Predictions of a model fitted to DFT for real and hypothetical materials (not simulated directly).

## monoclinic FeAu3P3 (P21/m, monoclinic)
ML-r2SCAN+rVV10 results
DOS at the Fermi level: 0.309 per eV per atom